A fitted model's guesses for known or invented materials (not simulated directly)

cubic Bi4O5Br2 [I-43m] by ML-DFT (r2SCAN) → largest longitudinal component of the piezoelectric stress tensor in any direction 0.16 C/m²
CuYS2 [I-42d] by ML-DFT (r2SCAN) → largest longitudinal component of the piezoelectric stress tensor in any direction 0.29 C/m²
hexagonal PbKIO6 [P6322] by ML-DFT (r2SCAN) → largest longitudinal component of the piezoelectric stress tensor in any direction 0.01 C/m²
CeMoO4Cl [P3m1] by ML-r2SCAN+U and HSE06 → largest longitudinal component of the piezoelectric stress tensor in any direction 0.66 C/m²
orthorhombic ordered Zn0.5Cd0.5S [Pna21] by ML-r2SCAN+rVV10 and r2SCAN → largest longitudinal component of the piezoelectric stress tensor in any direction 0.37 C/m²
orthorhombic Ti2Cd3O7 [Cmc21] by ML-DFT (r2SCAN) → largest longitudinal component of the piezoelectric stress tensor in any direction 4.91 C/m²
InS [P-6m2] by ML-r2SCAN+rVV10 and r2SCAN → largest longitudinal component of the piezoelectric stress tensor in any direction 0.13 C/m²
tetragonal ordered Hg0.75Zn0.25Te [I-42m] by ML-r2SCAN+rVV10 and r2SCAN → largest longitudinal component of the piezoelectric stress tensor in any direction 0.09 C/m²
SrNd2Ta2O9 [Cmc21] by ML-DFT (r2SCAN) → largest longitudinal component of the piezoelectric stress tensor in any direction 1.87 C/m²
rhombohedral CaSiS3O12 [R3c] by ML-DFT (r2SCAN) → largest longitudinal component of the piezoelectric stress tensor in any direction 0.17 C/m²
Be5Si4SnAs10 [P1] by ML-DFT (r2SCAN) → largest longitudinal component of the piezoelectric stress tensor in any direction 0.17 C/m²
orthorhombic NbCu3Te2Se2 [Cmm2] by ML-r2SCAN+rVV10 and r2SCAN → largest longitudinal component of the piezoelectric stress tensor in any direction 0.17 C/m²
YGa4N5 [Imm2] by ML-r2SCAN+rVV10 and r2SCAN → largest longitudinal component of the piezoelectric stress tensor in any direction 1.05 C/m²
cubic Pb3Cu6Ca2BaS12 [P-43m] by ML-DFT (r2SCAN) → largest longitudinal component of the piezoelectric stress tensor in any direction 0.39 C/m²
hexagonal CsPbCO3F [P-6m2] by ML-DFT (r2SCAN) → largest longitudinal component of the piezoelectric stress tensor in any direction 0.20 C/m²
orthorhombic CdSr2AsP [Cmc21] by ML-r2SCAN+rVV10 and r2SCAN → largest longitudinal component of the piezoelectric stress tensor in any direction 0.53 C/m²
hexagonal WTiCaBa3O9 [P63mc] by ML-DFT (r2SCAN) → largest longitudinal component of the piezoelectric stress tensor in any direction 0.36 C/m²
rhombohedral Hf3Sc4O12 [R3] by ML-DFT (r2SCAN) → largest longitudinal component of the piezoelectric stress tensor in any direction 0.39 C/m²
rhombohedral AlCdSbSe [R3m] by ML-r2SCAN+rVV10 and r2SCAN → largest longitudinal component of the piezoelectric stress tensor in any direction 0.14 C/m²
rhombohedral TiSc2CaO6 [R3] by ML-DFT (r2SCAN) → largest longitudinal component of the piezoelectric stress tensor in any direction 0.94 C/m²
SrBaS2 [Pm] by ML-r2SCAN+rVV10 and r2SCAN → largest longitudinal component of the piezoelectric stress tensor in any direction 0.20 C/m²
BaZn2O3 [Cmc21] by ML-DFT (r2SCAN) → largest longitudinal component of the piezoelectric stress tensor in any direction 1.10 C/m²
Nb3Bi(PO4)6 [R3] by ML-DFT (r2SCAN) → largest longitudinal component of the piezoelectric stress tensor in any direction 0.23 C/m²
orthorhombic Bi2Ba3Se6 [Pmc21] by ML-r2SCAN+rVV10 and r2SCAN → largest longitudinal component of the piezoelectric stress tensor in any direction 0.41 C/m²
orthorhombic Be2AgBS4 [Pmn21] by ML-DFT (r2SCAN) → largest longitudinal component of the piezoelectric stress tensor in any direction 0.19 C/m²
tetragonal Be2Ge7S9O [P-4m2] by ML-DFT (r2SCAN) → largest longitudinal component of the piezoelectric stress tensor in any direction 0.21 C/m²
hexagonal Sr7Br2F12 [P-6] by ML-DFT (r2SCAN) → largest longitudinal component of the piezoelectric stress tensor in any direction 0.23 C/m²
tetragonal ZnSiP2 [I-42d] by ML-DFT (r2SCAN) → largest longitudinal component of the piezoelectric stress tensor in any direction 0.09 C/m²
tetragonal Ca3SbTaO7 [I4mm] by ML-r2SCAN+U and HSE06 → largest longitudinal component of the piezoelectric stress tensor in any direction 1.88 C/m²
NaInO2 [P-4m2] by ML-DFT (r2SCAN) → largest longitudinal component of the piezoelectric stress tensor in any direction 1.07 C/m²
tetragonal Cu10Mn5Ge5Te8S12 [I-4] by ML-r2SCAN and HSE06 → largest longitudinal component of the piezoelectric stress tensor in any direction 0.07 C/m²